Estimates, from a fitted model

For each compound: ML-estimated Debye temperature [K]; ML-estimated thermal conductivity [W/(m K)]; ML-estimated volume per atom V₀ [Å³ per atom]
iron oxide (Fe$_3$O): 329 9.9 11.1
praseodymium technetium nickel phosphide (PrTc$_2$Ni$_3$P$_4$): 405 12.1 14.0
K7Ti3Cl19: 199 0.88 26
Fd-3m Li1.22In0.78: 279 52 19.2
Si$_3$Ru$_7$: 426 10.8 13.1
CuSn2As3: 251 3.57 25
Cmmm Bi3FeRh: 132 5.9 23
TaCuS$_4$Au$_2$: 179 1.55 22
TlPd: 187 41.7 19.8
tantalum nitride (Ta$_{0.95}$N$_{0.05}$): 260 23.7 17.4
ZrN2C: 454 13.7 12.4
intermetallic Sc$_{0.74}$Lu$_{0.26}$AuSn: 286 4.42 22
lanthanum gallium titanium telluride (La$_3$GaTiTe$_7$): 190 0.58 31
intermetallic NaGa$_{12}$Os$_4$: 298 6.5 17.2
rubidium yttrium selenide (RbYSe$_2$): 236 2.42 30
niobium molybdenum boride (Nb$_{0.87}$Mo$_{0.13}$B$_2$): 844 69 9.0